Learned estimates of DFT results for known or invented materials (not calculations):

CuAu(101)/N-terminated MoN(112̄0) interface / ML-r2SCAN+rVV10 (remark: this method failed a lab check) / ideal work of separation: 1.29 J/m²
Ra₂Ti₆PdN₅ (Cmcm) / ML-r2SCAN / shear modulus: 52 GPa
Sb(0001)/B-terminated Mo₂B(001) interface / ML-r2SCAN+rVV10 (remark: this method failed a lab check) / ideal work of separation: 1.21 J/m²
SrNiCuZn₂(103) slab (P4/nmm) / ML-r2SCAN / γ_surf: 0.96 J/m²
La2MgGeO6 (R-3), interstitial La / ML-HSE06 (remark: further charges may be stable) / acceptor level (0/−1) above Ev: 4.91 eV
α-aluminum, dilute Pd dopant / ML-r2SCAN / solution energy relative to the elemental solute: -1.48 eV
Gd₃Sb₅O₁₂ (I4̄3m) / ML-r2SCAN / estimated bandgap energy: 3.41 eV
L12 VRh₃(110)/monoclinic Gd₃BiO₃(001) / ML-r2SCAN+rVV10 (remark: this method failed a lab check) / ideal work of separation: 2.50 J/m²